Calculated results with some random noise added

monoclinic HfO2 in P21/c, 1NN complex of Lu at a site normally held by Hf with the Ti-on-Hf substitution / approximate HSE06 / pair binding energy (Lu_Hf(0) + Ti_Hf(+1) → Lu_Hf–Ti_Hf(+1)) 0.42 eV
α-Al2O3, nearest-neighbor pair of La on the Al site and substitutional Ge on the Al sublattice / approximate HSE06 / defect-pair binding energy for Ge_Al(+1) + La_Al(0) → Ge_Al–La_Al(+1) 0.39 eV
wurtzite GaN, In substituting for Ga beside a C atom occupying a Ga site / approximate HSE06 / +2/+1 transition level relative to the CBM (downward) 2.95 eV
silicon, zinc atom occupying a silicon site beside germanium on the silicon site / approximate HSE06 / 0/-1 level below the conduction band minimum 0.93 eV
HfZrO4 in Pc, La_Zr-Y_Zr complex, an ordered alloy / approximate HSE06 / E(0/-2) − E_VBM 0.72 eV
alpha-quartz SiO2 in P3221, Al occupying one Si site in the first coordination shell of Ge at a site normally held by Si / approximate HSE06 / binding energy for Al_Si(+1) + Ge_Si(0) → Al_Si–Ge_Si(+1) 0.36 eV
GaAs in F-43m, Au interstitial [+1], zinc-blende / approximate r2SCAN / long-range migration barrier (in all three dimensions) 0.03 eV
wurtzite BeO, B_Be-F_O complex / approximate HSE06 (remark: B_Be–F_O can rearrange into a lower defect) / pair binding energy (B_Be(-1) + F_O(+1) → B_Be–F_O(0)) 2.12 eV
BN in F-43m, interstitial cobalt diffusion, zinc-blende, charge +1, unpaired electrons: 2 / approximate HSE06 / diffusion barrier (in all three dimensions) 1.63 eV